LaAl0.75Sc0.25O3/PbTiO3 on KTaO3(001) / an ML model of a dielectric-dependent hybrid with spin–orbit coupling (remark: this method failed a lab check) / electron barrier from the first layer into the second: -2.5 eV
orthorhombic MgNb2O6(010)/trigonal SrZn2P2(10-11) / ML-r2SCAN+rVV10 with HSE06 band edges / valence offset (film less substrate): -4.1 eV
MoCa electrode on amorphous SiO2 / ML-r2SCAN (remark: a learned potential made the glass; this method failed a lab check) / effective work function: 3.0 eV
HgNa6Te3 (I4/mmm) / ML-r2SCAN+rVV10 / hole mass: 1.1 m_e
Ga7LaN8 (Cm), Ga_N center / ML-DD-RSH-CAM (remark: further charges may be stable) / transition level above valence band (0/-1): 2.4 eV
BiLaTe3 (P21/m) / ML-r2SCAN+D4 / bulk modulus: 36 GPa
Rh(001) on Ti-ended Ti2AlC(0001) (211 MAX structure) / ML-r2SCAN+rVV10 (remark: this method failed a lab check) / work of separation: 6.4 J/m²
Si4In3 (R-3) / ML-r2SCAN / predicted band gap: 0.0 eV
AlCdSbS (R3m), 300 K / ML-r2SCAN+rVV10 / isotopically pure lattice thermal conductivity: 10 W/(m K)
Se-Sn-Ge glass (18 at.% Sn and 15 at.% Ge, balance Se) / ML-r2SCAN+rVV10 (remark: a learned potential made the glass) / formation energy: -0.2 eV/atom
a-SiO2/GeO_x/a-HfO2 (3.6×10¹⁴ Ge atoms/cm² in the interlayer) / ML-r2SCAN (remark: a learned potential made the glass; this method failed a lab check; the HfO2 is largely crystalline) / threshold shift: -0.06 V
cubic PbTe(100)/cubic BaO(100) / ML-r2SCAN+rVV10 with HSE06 band edges / valence offset (film less substrate): 1.1 eV
C10H9Cl4N3Pt (P21/m) / ML-r2SCAN+rVV10 / electron effective mass: 3 m_e
Pb0.5Ca0.5HfO3/Ba0.5Ca0.5Zr0.25Hf0.75O3 interface, strained to Ca0.5Pb0.5HfO3 (001) / an ML model of a dielectric-dependent hybrid with spin–orbit coupling (remark: this method failed a lab check) / electron barrier from the first layer into the second: 0.0 eV
CuLa2N (Cmcm) / ML-r2SCAN / bulk modulus: 74 GPa
Sc2FeYO6 (Ibca) / ML-r2SCAN+U / hole mass: 7 m_e
LaScO3/Pb0.5Sr0.5TiO3 interface, strained to BaTiO3 (001) / an ML model of a dielectric-dependent hybrid with spin–orbit coupling (remark: this method failed a lab check) / hole barrier from the first layer into the second: -1.0 eV
Pb6Mg3Lu2Pr2Se15 (P21) / ML-r2SCAN+rVV10 / bulk modulus: 54 GPa
Cd4Zn2Be9Ca3Te6S12 (P-1) / ML-r2SCAN+rVV10 / bulk modulus: 59 GPa
GaMo5C2(100) (Immm) / ML-r2SCAN / work function: 4.4 eV
TiPt8/diamond(001) Schottky contact / ML-r2SCAN / interface energy: 3.9 J/m²
Sn9In4La2O4 (P2/m) / ML-r2SCAN / formation energy: -1.0 eV/atom
SiSrAlON glass (24.4 at.% Si, 11.6 at.% Sr, 5.4 at.% Al, 38.7 at.% O and 19.9 at.% N) / ML-r2SCAN (remark: a learned potential made the glass) / predicted gap with tail states: 3.3 eV
Mo2B/AlGaN2(10-10) Schottky contact / ML-r2SCAN with HSE06 band edges (remark: this method failed a lab check) / electron barrier: 1.7 eV
amorphous Ga29Sb6Al4Te61 / ML-r2SCAN with HSE06's shift (remark: a learned potential made the glass; this method failed a lab check) / predicted Tauc gap: 0.9 eV
IrCdSr2O6 (P4) / ML-r2SCAN+rVV10 / formation energy: -2.0 eV/atom
LaPb3 on Si(110) / ML-r2SCAN with HSE06 band edges (remark: this method failed a lab check) / electron barrier: 0.6 eV
In3W electrode on amorphous HfSiO4 / ML-r2SCAN (remark: a learned potential made the glass; this method failed a lab check) / effective work function: 4.3 eV
YCu5 on InAlAs2(001) / ML-r2SCAN / interface energy: 0.1 J/m²
Hf3Ti electrode on amorphous ZrO2, with 7 O/nm² at the interface / ML-r2SCAN (remark: a learned potential made the glass; this method failed a lab check) / effective work function: 3.6 eV
Sc2Mn2GeAlC (Cm) / ML-r2SCAN / plasma frequency: 2.0 eV
Ga4Al4Cl4O7F4 (P21/m) / ML-r2SCAN+rVV10 (remark: without LO-TO splitting) / highest zone-center phonon: 872 cm-1